Rb₂AgInI₆ (rubidium silver indium iodide) [P2₁/c] by ML-r2SCAN+rVV10 -> enthalpy of formation -1.00 eV atom⁻¹
CsNaCa₂LaTa₅O₁₇ [P1] by ML-DFT-r2SCAN -> enthalpy of formation -3.20 eV atom⁻¹